B3Pt15Br2F5 (space group Cmc21) / ML-DFT-r2SCAN / phonon-limited resistivity at 300 K: 50 μΩ cm
Ag2BeSiS4 (space group No. 82) / ML-DFT-r2SCAN / static dielectric constant: 8.3
ScIn3/6H-SiC(0001) metal-semiconductor junction / ML-DFT-r2SCAN / interface energy: 1.30 J/m²
orthorhombic Rh2O3(001)/zircon-type HfSiO4(101) / ML-r2SCAN+rVV10 with HSE06 band edges / valence offset (film less substrate): 1.10 eV
glassy indium tin zinc oxide (Sn/(In+Sn+Zn) = 0.42, Zn/(In+Sn+Zn) = 0.13) / ML-r2SCAN+rVV10 (remark: a learned potential made the glass) / formation energy: -1.75 eV/atom
Bi2O2(SO4) (space group C2/c), N on S's site / an ML model of the study of a defect (r2SCAN, against HSE06's band edges, with one trapped carrier's self-interaction removed) (remark: further charges may be stable) / defect's formation energy in mid-gap, under the growth that favours it: 3.53 eV
glassy hafnium scandium calcium oxynitride (Hf0.61Sc0.22Ca0.17O0.454N0.844) / ML-DFT-r2SCAN (remark: a learned potential made the glass) / static dielectric constant: 22.5
monoclinic Y2MoO6(100)/monoclinic ScNbO4(010) / ML-r2SCAN+rVV10 with HSE06 band edges / valence offset (film less substrate): 0.92 eV